Estimates for ideal, clean interfaces

compound	theory	remark	work of separation [J/m2]
Fm-3m YH2(111) on Fm-3m Pd(111)	estimated r2SCAN+rVV10	-	3.39
Fm-3m TaC(100) on Pm-3m TbMg(100)	estimated r2SCAN+rVV10	-	2.41
Pbcn V2C(110) on P-4m2 InGaAs2(100) [zincblende (110)]	estimated r2SCAN+rVV10	this method failed a lab check: work of separation	3.47
Nb4N5(001) (I4/m) on SmRh(100) (Pm-3m)	estimated r2SCAN+rVV10	-	3.4